At the ML-HSE06+SOC level, In0.625Al0.375As/Zn0.3125Mg0.6875S0.25Se0.75 on GaSb(001) (remark: this method failed a lab check) shows a conduction band lineup (Zn0.3125Mg0.6875S0.25Se0.75 measured from In0.625Al0.375As) of 0.61 eV.
At the ML-HSE06+SOC level, the junction between Si0.34375Ge0.65625 and In0.5Al0.125Ga0.375P, coherently strained to (001)-oriented GaAs (remark: this method failed a lab check) shows a conduction band lineup (In0.5Al0.125Ga0.375P measured from Si0.34375Ge0.65625) of 0.32 eV.
According to ML-HSE06+SOC, the junction between Al0.125Ga0.875As0.5625Sb0.4375 and In0.6875Al0.3125P, coherently strained to (001)-oriented GaAs (remark: this method failed a lab check) has a conduction band lineup (In0.6875Al0.3125P measured from Al0.125Ga0.875As0.5625Sb0.4375) of 0.03 eV.
According to ML-HSE06+SOC, the junction between AlAs0.75Sb0.25 and In0.9375Ga0.0625P, coherently strained to (001)-oriented GaAs (remark: this method failed a lab check) has a conduction band lineup (In0.9375Ga0.0625P measured from AlAs0.75Sb0.25) of -0.24 eV.
According to ML-HSE06+SOC, GaP0.25Sb0.75/ZnS0.3125Te0.6875 on ZnS0.3125Te0.6875(001) (remark: this method failed a lab check) has a conduction band lineup (ZnS0.3125Te0.6875 measured from GaP0.25Sb0.75) of 0.17 eV.
At the ML-HSE06+SOC level, the junction between MgS and InP, coherently strained to (110)-oriented GaSb (remark: this method failed a lab check) shows a conduction band lineup (InP measured from MgS) of -0.89 eV.
According to ML-HSE06+SOC, the junction between InP and AlAs, coherently strained to (001)-oriented In0.25Al0.75As (remark: this method failed a lab check) has a conduction band lineup (AlAs measured from InP) of 0.32 eV.
According to ML-HSE06+SOC, the junction between In0.375Ga0.625As and InP, coherently strained to (001)-oriented InAs (remark: this method failed a lab check) has a conduction band lineup (InP measured from In0.375Ga0.625As) of 0.39 eV.